In0.125Al0.875As0.5Sb0.5/Zn0.5Cd0.5Se on InP(110) was studied in ML-HSE06 + spin-orbit coupling (remark: this method failed a lab check), where its CBO (Zn₀.₅Cd₀.₅Se relative to In₀.₁₂₅Al₀.₈₇₅As₀.₅Sb₀.₅) equals -0.78 eV.
YNiAs [Pmmn] was studied in ML-r²SCAN, where its compression modulus equals 112 GPa.
Within ML-r²SCAN, Zn2Fe2OS3 [Cm] is found to have an average electron effective mass of 3.2 m₀.
the Zn₀.₆₈₇₅Cd₀.₃₁₂₅Se–Al₀.₄₃₇₅Ga₀.₅₆₂₅As₀.₅Sb₀.₅ heterointerface grown on InP(001) was studied in ML-HSE06 + spin-orbit coupling (remark: this method failed a lab check), where its VBO (Zn₀.₆₈₇₅Cd₀.₃₁₂₅Se relative to Al₀.₄₃₇₅Ga₀.₅₆₂₅As₀.₅Sb₀.₅) equals -1.06 eV.
Within ML-r²SCAN+rVV10 with HSE06 band edges, Al on Zn's site in Cd2ZnTe2Se [Cmc21] (in the growth that favours it most) (remark: further charges may be stable) is found to have a formation energy ΔEf with the Fermi level at the center of the bandgap of -0.13 eV.
A hydrogen interstitial defect in orthorhombic CaSiO₃ [P2₁2₁2₁] was studied in ML-HSE (remark: further charges may be stable), where its (+1/0) level relative to the valence band maximum equals 4.62 eV.
triclinic Ba₃CaIn₂Sn₂As₄ [P1] was studied in ML-r²SCAN, where its E_f equals -0.90 eV per atom.
AlAs/In0.125Al0.3125Ga0.5625As0.8125P0.1875 on GaAs(001) was studied in ML-HSE06 + spin-orbit coupling (remark: this method failed a lab check), where its VBO (AlAs relative to In₀.₁₂₅Al₀.₃₁₂₅Ga₀.₅₆₂₅As₀.₈₁₂₅P₀.₁₈₇₅) equals -0.36 eV.